Compound	Space group	Case	Theory	Remark	Result
PtCoO2(01−12) covered by Sb(0001)	-	-	ML-r2SCAN+rVV10	this method failed a lab check	work of separation 0.95 J m⁻²
Al12IrPt10Rh intermetallic	I4mm	-	ML-DFT (r2SCAN)	-	unscreened plasma frequency 5.06 eV
H17C38Br12N11	Cc	-	ML-G0W0 with spin-orbit coupling	-	estimated electronic band gap 3.90 eV
Na3Li3Mn3Br8Cl4	P3	-	ML-r2SCAN+U	-	conduction-band effective mass 8.4 m_e
GdSeAt	Pmmn	-	ML-DFT (r2SCAN)	-	estimated electronic band gap 2.33 eV
Ag2CdSiTe2S2	C2	-	ML-r2SCAN+rVV10	-	shear modulus μ 14.5 GPa
ZnSnSb2(110) (I-42d) covered by CoPt(100) (P4/mmm)	-	-	ML-r2SCAN+rVV10	this method failed a lab check	work of separation 2.69 J m⁻²
bismuth niobium oxide Bi4Nb2O11	P-1	neutral vacant O site (Va(O)), μ_O at the O-rich limit	ML-DFT (r2SCAN)	-	formation energy 3.47 eV
niobium rhodium carbide NbRh3C	Pm-3m	(110) facet	ML-DFT (r2SCAN)	-	electron work function 4.33 eV
RbAlSe2	C2/c	(100) surface	ML-r2SCAN+rVV10	-	surface energy per unit area 0.25 J m⁻²
amorphous Pb57Zr43 oxide	-	-	ML-r2SCAN+rVV10	a learned potential made the glass	material density 7.00 g cm⁻³
Mg3Zn6AsP2N3	P-4m2	-	ML-DFT (r2SCAN)	-	m_h 0.44 m_e
SbTeS2	C2	-	ML-r2SCAN+rVV10	-	K_0 16.4 GPa
Ti	P6/mmm	dilute Cu solute	ML-DFT (r2SCAN)	-	enthalpy of solution from the pure element 0.43 eV
RbZn4As2P	P4/mmm	-	ML-DFT (r2SCAN)	-	electronic part of the relative permittivity at the r²SCAN level 9.6
interface of Mg0.75Cd0.25S with GaAs (substrate: In0.125Ga0.875As(001))	-	-	ML-HSE06 with spin–orbit coupling	this method failed a lab check	conduction-band edge of GaAs above that of Cd0.25Mg0.75S -0.27 eV